Surrogate-model predictions

formula  theory  work of separation [J/m²]
rhombohedral PdCoO2(0001) on cubic ZrIr3(111)  estimated r2SCAN+rVV10  5.45